Estimates for ideal, clean interfaces

[ML-r2SCAN+rVV10] R-3 SbI3(0001) on top of Fm-3m PbF2(111): work of separation = 0.29 J/m²